compound; symmetry; method; largest atomic magnetic moment [μ_B]
CrGe2S6Sb; P21/m; ML-r2SCAN; 2.74